Rough figures, taken from calculations and perturbed at random

Q: What does approximate HSE give for the hydrogen-titanium pair (Hᵢ–Ti_Si) in 4H-SiC?
A: The association energy (> 0 is attractive) for neutral defects is 1.1 eV.